Properties predicted by machine learning for known or invented materials:

compound; space group; functional; wavelength of the dip in R(λ) [nm]
MnRhCuZn; F-43m, cubic; ML-r2SCAN; 457
DyMn2Ga2Fe14; I4/mmm, tetragonal; ML-r2SCAN; 468